According to ML-HSE, amorphous Al49Si44Er7 oxynitride with 7% N (remark: a learned potential made the glass) has a predicted electronic gap counting tail states of 4.92 eV. At the ML-HSE level, Ga14Si30Te14S42 glass (remark: a learned potential made the glass) shows a predicted E_gap (excl. tail states) of 2.45 eV. According to ML-HSE, Ge25As5Sb14Te47Se9 glass (remark: a learned potential made the glass) has a predicted E_gap (excl. tail states) of 1.33 eV. According to ML-HSE, amorphous Ge21Si11Se68 (remark: a learned potential made the glass) has a predicted E_gap (excl. tail states) of 2.41 eV. According to ML-r²SCAN, Si0.95La0.05O1.05N0.617 glass (remark: a learned potential made the glass) has a predicted electronic gap counting tail states of 3.35 eV. At the ML-r2SCAN+D3 level, Ga5Si42As29Sb16Se8 glass (remark: a learned potential made the glass) shows a predicted E_gap (excl. tail states) of 1.40 eV. At the ML-r²SCAN level, Si0.65Ti0.33Y0.02O1.447N0.362 glass (remark: a learned potential made the glass) shows a predicted electronic gap counting tail states of 2.19 eV. According to ML-r²SCAN, 83.7SiO2·8.7La2O3·7.6MgO glass (remark: a learned potential made the glass) has a predicted electronic gap counting tail states of 4.45 eV. According to ML-HSE, Ga52Ge23S25 glass (remark: a learned potential made the glass) has a predicted E_gap (excl. tail states) of 1.94 eV. According to ML-HSE, Si0.59Ga0.34Ta0.07O1.499N0.244 glass (remark: a learned potential made the glass) has a predicted electronic gap counting tail states of 4.28 eV. At the ML-r²SCAN level, 82.4GeO2·17.6Ta2O5 glass (remark: a learned potential made the glass) shows a predicted electronic gap counting tail states of 3.87 eV. At the ML-HSE level, amorphous Si61Al39 oxynitride with 28% N (remark: a learned potential made the glass) shows a predicted electronic gap counting tail states of 4.65 eV. According to ML-HSE, Ga33Ge16Sb7Se7S37 glass (remark: a learned potential made the glass) has a predicted E_gap (excl. tail states) of 2.14 eV. According to ML-HSE, 56.8SiO2·18.3Al2O3·24.9MgO glass (remark: a learned potential made the glass) has a predicted electronic gap counting tail states of 5.49 eV. At the ML-r²SCAN level, Al0.82Ta0.18O0.893N0.525 glass (remark: a learned potential made the glass) shows a predicted electronic gap counting tail states of 2.79 eV. According to ML-r2SCAN+D3, Si14Se86 glass (remark: a learned potential made the glass) has a predicted E_gap (excl. tail states) of 1.80 eV.